Estimated by a model fitted to DFT

| crystal | functional | remark | work of separation [J/m²] |
|---|---|---|---|
| P4/nmm ZrS(001) on I4/mmm Ba2ZrO4(001) | estimated r2SCAN+rVV10 | this method failed a lab check: work of separation | 0.43 |
| Pm-3m LaPd3(111) on Pm-3m RuAl(100) | estimated r2SCAN+rVV10 | - | 3.46 |